Q: What does ML-DFT (r2SCAN) give for PdCrO4 (space group Cmcm) (at 300 K)?
A: The percent 4-phonon contribution to τ⁻¹ of heat-carrying phonons is 9.1.